Every entry in this file is a machine-learned estimate of what the listed functional would return, not a calculated or measured result. Some random noise has been added.

Question: For the 1NN complex of Ba at a site normally held by Sr with F at an interstitial site in SrTiO3 (I4/mcm), what is the neutral binding energy (referenced to the two isolated neutral defects, positive if pairing is favoured) in estimated HSE06? Answer: 1.3 eV.
This section concerns an interstitial Pt atom and the N_i defect on neighbouring sites in germanium, whose pair dissociation energy (energy needed to split the neutral pair into isolated neutral defects) in estimated HSE06 is 2.1 eV.
The estimated r2SCAN number for the segregation energy per dopant atom of one C atom in place of a host Si atom in the interfacial region of LaGe (relaxed from COD 7222537)/Si(111) (remark: an idealized interface) is about -0.7 eV.
The estimated HSE06 number for the neutral-state binding energy of the nearest-neighbour configuration of the Fe-on-Ga substitution and the As monovacancy in In0.5Ga0.5As, with In and Ga in alternate (001) planes (the real alloy is mostly random) is 0.0 eV.
The estimated HSE06 functional places the binding energy (separated minus paired, all defects neutral) for an interstitial Cr atom adjacent to In substituting for Si in Si (Fd-3m) at 1.2 eV.
The short answer is that the estimated HSE06 defect-defect binding energy for Pt at an interstitial site in the first coordination shell of a single Bi atom replacing O in hafnon, HfSiO4 (remark: all defects neutral) is about 6.0 eV.
For a single Zr atom replacing Ge adjacent to substitutional Al on the Si site in SiGe, estimated HSE06 gives the neutral binding energy (referenced to the two isolated neutral defects, positive if pairing is favoured) as 0.6 eV.
